Estimates from a network trained on simulations (not simulated directly).

We ran ML-r2SCAN with HSE06's shift on amorphous silicon lanthanum zirconium oxide (Si0.69La0.22Zr0.09O1.89) (remark: a learned potential made the glass; this method failed a lab check) and found that its predicted Tauc gap is 6.14 eV.